# A fitted model's guesses for possibly hypothetical materials

With ML-r2SCAN meta-GGA, we obtain for tetragonal Co2MoTiSi2 (space group I-42d) (temperature: 300) a directionally averaged lattice thermal conductivity κ_l at 300 K for a monoisotopic composition (Peierls–Boltzmann equation, r2SCAN) of 30.1 W m⁻¹ K⁻¹.

Calculations on RbMnRhCl6 (space group P312) (at 300 K) with ML-r2SCAN+U+rVV10 yield an isotopically pure lattice thermal conductivity of 1.13 W m⁻¹ K⁻¹.

Calculations on triclinic Zn2Zr2MgHf4O15 (space group P-1) (at a temperature of 300 K) with ML-r2SCAN meta-GGA yield an isotopically pure lattice thermal conductivity of 4.3 W m⁻¹ K⁻¹.

Calculations on Li3NpPu2S6 (space group C2/m) (temperature: 300) with ML-r2SCAN+rVV10 yield a directionally averaged lattice thermal conductivity κ_l at 300 K for a monoisotopic composition (Peierls–Boltzmann equation, r2SCAN) of 2.42 W m⁻¹ K⁻¹.

With ML-r2SCAN+U, we obtain for orthorhombic Sn2IF3 (space group C2221) (at a temperature of 300 K) an isotopically pure lattice thermal conductivity of 0.64 W m⁻¹ K⁻¹.

With ML-r2SCAN meta-GGA, we obtain for tetragonal calcium zirconium oxide (space group P4/mbm) (at a temperature of 300 K) an isotopically pure lattice thermal conductivity of 3.6 W m⁻¹ K⁻¹.

Calculations on triclinic DySO3Br (space group P-1) (at a temperature of 300 K) with ML-r2SCAN meta-GGA yield an isotopically pure lattice thermal conductivity of 1.33 W m⁻¹ K⁻¹.

Calculations on tetragonal praseodymium(III) arsenate (space group I41/amd) (at a temperature of 300 K) with ML-r2SCAN meta-GGA yield an isotopically pure lattice thermal conductivity of 10.8 W m⁻¹ K⁻¹.

Calculations on MgB2C2 (space group Pnnm) (at 300 K) with ML-r2SCAN meta-GGA yield an isotopically pure lattice thermal conductivity of 52 W m⁻¹ K⁻¹.

Calculations on monoclinic bismuth indate (space group P21) with ML-r2SCAN+rVV10 yield a directionally averaged lattice thermal conductivity κ_l at 300 K for a monoisotopic composition (Peierls–Boltzmann equation, r2SCAN) of 2.61 W m⁻¹ K⁻¹.

With ML-r2SCAN+rVV10, we obtain for Rb2NaPaSe4 (space group P2/m) (at 300 K) an isotopically pure lattice thermal conductivity of 1.48 W m⁻¹ K⁻¹.

Calculations on monoclinic AgNaRbP (space group P21/m) (at a temperature of 300 K) with ML-r2SCAN+rVV10 yield an isotopically pure lattice thermal conductivity of 1.45 W m⁻¹ K⁻¹.

Calculations on rhombohedral Ru3Sn6LaPTe6 (space group R3) with ML-r2SCAN meta-GGA yield a directionally averaged lattice thermal conductivity κ_l at 300 K for a monoisotopic composition (Peierls–Boltzmann equation, r2SCAN) of 1.81 W m⁻¹ K⁻¹.

Calculations on tetragonal Cr4SiHgB18P28 (space group I-42d) with ML-r2SCAN+rVV10 yield a directionally averaged lattice thermal conductivity κ_l at 300 K for a monoisotopic composition (Peierls–Boltzmann equation, r2SCAN) of 29.4 W m⁻¹ K⁻¹.

Calculations on monoclinic DyNaP4O12 (space group C2/c) (at a temperature of 300 K) with ML-r2SCAN meta-GGA yield an isotopically pure lattice thermal conductivity of 1.85 W m⁻¹ K⁻¹.

With ML-r2SCAN+rVV10, we obtain for orthorhombic Al3Ca2Sr4Sb3Se15 (space group F222) (at a temperature of 300 K) an isotopically pure lattice thermal conductivity of 0.64 W m⁻¹ K⁻¹.